Estimates, from a fitted model

# ML-estimated forbidden gap [eV]; ML-estimated volume per atom [Å³ per atom]; ML-estimated rigidity modulus [GPa]; ML-estimated thermal conductivity [W/(cm K)]
RbVCu1.8Ag0.2S4 | 1.42, 22.9, 15.0, 0.0115
Ni0.7Co0.3WO4 | 2.72, 10.82, 65, 0.0338
Cs1.4K0.6NbAgS4 | 2.57, 30.9, 8.2, 0.0065
TlH7C4.9Ti0.1O2 | 3.05, 10.84, 6.3, 0.0170
BaMoO8Si2 | 3.30, 13.82, 39.0, 0.0255
Fe3Ga2P3Sb2 | 0.30, 16.30, 80, 0.0372
AlNO4Sn | 3.43, 12.98, 46.9, 0.0385
Ga1.44Sb0.56Se0.15 | 0.66, 23.7, 25.4, 0.086